Learned estimates of DFT results for possibly hypothetical materials.

ML-r2SCAN+rVV10 and r2SCAN run on AgInGa4Te8 in C2 finished: highest polar longitudinal optical phonon frequency = 226 cm-1
ML-r2SCAN+rVV10 and r2SCAN run on Zn7Ba7Si7S29 in #31 finished: highest polar longitudinal optical phonon frequency = 614 cm-1
ML-r2SCAN run on Bi14O24Te in #8 finished: highest polar longitudinal optical phonon frequency = 750 cm-1
ML-r2SCAN+U and HSE06 run on KVP2O8 in #12 finished: highest polar longitudinal optical phonon frequency = 1277 cm-1
ML-r2SCAN and r2SCAN+rVV10 run on Ba3SbP in P21/c finished: highest polar longitudinal optical phonon frequency = 243 cm-1
ML-r2SCAN+U+rVV10 and r2SCAN+U run on SrVP2O8 in #2 finished: highest polar longitudinal optical phonon frequency = 1233 cm-1
ML-r2SCAN+rVV10 and r2SCAN run on Al2Mg2Se3S2 in #164 finished: highest polar longitudinal optical phonon frequency = 563 cm-1
ML-r2SCAN run on aluminum oxychloride in #70 finished: highest polar longitudinal optical phonon frequency = 836 cm-1
ML-r2SCAN run on FePr2Br2Cl2F4 in #164 finished: highest polar longitudinal optical phonon frequency = 451 cm-1
ML-r2SCAN run on VCdCaO4F in #38 finished: highest polar longitudinal optical phonon frequency = 951 cm-1
ML-r2SCAN and HSE06 run on Rb3CoBi2 in Pnma finished: highest polar longitudinal optical phonon frequency = 219 cm-1
ML-r2SCAN+rVV10 and r2SCAN run on TlSnF3 in Cm finished: highest polar longitudinal optical phonon frequency = 480 cm-1